At the ML-r²SCAN+rVV10 level, Sr3SbS4 (space group I4/mcm) shows a states at Fermi level with spin-orbit coupling of 0.132 per eV per atom.
At the ML-r2SCAN level, Ta5NbN4 (space group C2/m, monoclinic) shows a highest plasma frequency of 4.81 eV.
According to ML-r2SCAN, Zr5Ni4Au (space group P4/mmm) has an elastic constant (C12) of 115 GPa.
At the ML-r2SCAN level, TiMnGaC (space group P-3m1) shows a wavelength (dip in reflectance) of 501 nm.
At the ML-r2SCAN level, Na3MoO4Br (space group P4/nmm) shows an estimated gap slope with log volume of -0.39 eV.
According to ML-r²SCAN+rVV10 shifted to the HSE06 gap, BaCaBiBr (space group R-3m, rhombohedral) has a refractive index at 589 nm (across c) of 2.94.
According to ML-r²SCAN shifted to the HSE06 gap, LaTi3BiO9 (space group C2/c, monoclinic) has a direct absorption at 589 nm of 0.0 per μm.
According to ML-r²SCAN+rVV10, HTe2F (space group Cmcm, orthorhombic) has an elastic constant (C12) of 15 GPa.